Every entry in this file is a machine-learned estimate of what the listed functional would return, not a calculated or measured result. Some random noise has been added.

If estimated r²SCAN is used for interstitial Pt at an interface site in the HfGe/silicon(110) stack (remark: an idealized interface), the resulting bulk-to-interface transfer energy (dopant energy at the best interface site minus that in the semiconductor) is -2.6 eV.
Based on estimated r²SCAN, the segregation energy (minimum dopant energy over interface sites minus its energy within the semiconductor) for Zn substituting for Si at the silicon(110) face beneath a layer of CaGe (CrB type) (remark: an idealized interface) is estimated at -1.7 eV.
According to estimated r²SCAN, the solute segregation energy (energy with the dopant at its preferred interface site less that with it in the semiconductor) for B substituting for Si sitting between the tantalum hemicarbide (relaxed from COD 8101059) film and the silicon(100) surface (remark: an idealized interface) equals -1.1 eV.
For a single As atom replacing Si placed at the YGa6-on-silicon(100) interface (remark: an idealized interface), the estimated r²SCAN bulk-to-interface segregation energy is about -0.8 eV.
Note that the estimated r²SCAN segregation energy per atom (most stable interface position minus a position inside the semiconductor) for interstitial Al at the interface of MoNi3 (relaxed from COD 1522820) on silicon(110) (remark: an idealized interface) is -3.0 eV.
We report the estimated r²SCAN interface segregation energy for Bi on the Si sublattice at the interface of silicon(100) with an overlayer of Ca5Ge3 (remark: an idealized interface) as about -1.68 eV.
In the case of Te on a host lattice site placed at the SixGe1−xO2 (x = 0.9)-on-silicon(100) interface (remark: an idealized interface; a learned potential made the glass), the interface segregation energy (referenced to the dopant inside the semiconductor, negative if the best interface site attracts it) from estimated r²SCAN is -2.6 eV.
Estimated r²SCAN predicts the interfacial segregation energy (energy at the preferred interface site, taking the semiconductor interior as zero) for a substitutional C atom at the buried interface of chromium-covered silicon(111) (remark: an idealized interface) to be about -0.81 eV.
Checked the estimated r²SCAN segregation energy (minimum dopant energy over interface sites minus its energy within the semiconductor) for Te at a site normally held by Ge at the junction of LaPt5 (relaxed from COD 1523073) and germanium(111) (remark: an idealized interface) and got about -2.39 eV.
With the estimated r²SCAN functional, the segregation energy per dopant atom for an interface between dinickel silicide and germanium(100) containing Pd at an interstitial site (remark: an idealized interface) works out to -1.9 eV.
For a system consisting of an extra Ti atom between lattice sites sitting between the Ni3Ge film and the silicon(110) surface (remark: an idealized interface), the estimated r²SCAN dopant segregation energy (positive if the dopant prefers the semiconductor interior to every interface site) is -1.3 eV.
In this work, the segregation energy (negative when the best interface site is more stable than a site inside the semiconductor) for In on the Si sublattice at the CaPb3/silicon(100) interface (remark: an idealized interface) at the estimated r²SCAN level is -1.49 eV.
Here the segregation energy (final minus initial energy as the dopant leaves the semiconductor interior for the best interface site) for a single vanadium interstitial at the interface of germanium(111) with an overlayer of strontium (remark: an idealized interface) is given by estimated r²SCAN as -1.70 eV.
For an interface between cobalt monosilicide (FeSi type) and germanium(111) containing interstitial Zn (remark: an idealized interface), we find the estimated r²SCAN solute segregation energy (energy with the dopant at its preferred interface site less that with it in the semiconductor) to be about -1.9 eV.
Estimated r²SCAN predicts the segregation energy (final minus initial energy as the dopant leaves the semiconductor interior for the best interface site) for an extra Au atom between lattice sites located at the silicon(110)/Ti3Ir boundary (remark: an idealized interface) to be -2.03 eV.
For a system consisting of a single Al atom replacing Si at the silicon(111) face beneath a layer of cobalt monosilicide (remark: an idealized interface), the estimated r²SCAN bulk-to-interface transfer energy (dopant energy at the best interface site minus that in the semiconductor) is -1.4 eV.
Estimated interface segregation energy (referenced to the dopant inside the semiconductor, negative if the best interface site attracts it) for the Cl interstitial sitting between the hafnium (hcp) film and the germanium(110) surface (remark: an idealized interface) (estimated r²SCAN): -3.5 eV.
